Tl₂Te₃ in Cc by ML-DFT-HSE06 → electronic permittivity 15.5
SrLa₂F₈ in C2/m by ML-DFT-r2SCAN → electronic permittivity 2.54
Ca₂Ag₂IrO₆ in C2/m by ML-DFT-r2SCAN → electronic permittivity by r2SCAN 6.25
Mg₃Al₂S₆ in P31m by ML-DFT-r2SCAN → electronic permittivity by r2SCAN 4.13
Nb₆V₃O₁₁ in P3̄m1 by ML-HSE06, on the structure from r2SCAN+U → electronic permittivity 8.3
CH₄O₂N₂ in P2₁2₁2₁ by ML-DFT-r2SCAN → electronic permittivity by r2SCAN 2.44
Sc₂ZrO₅ in Ima2 by ML-DFT-r2SCAN → electronic permittivity 4.18
CdIrF₅ in C2/c by ML-DFT-r2SCAN → electronic permittivity 3.00
KLu2ZnCdInSe7 in Cmcm by ML-r2SCAN and r2SCAN+rVV10 → electronic permittivity 6.24
ZnGe₄TeN₄O₁₆ in Imma by ML-DFT-HSE06 → electronic permittivity 3.43
Mn₈Te₇O in C2/c by ML-DFT-HSE06 → electronic permittivity 9.4
Cs2TiTe3S12 in Cc by ML-DFT-r2SCAN → electronic permittivity by r2SCAN 6.99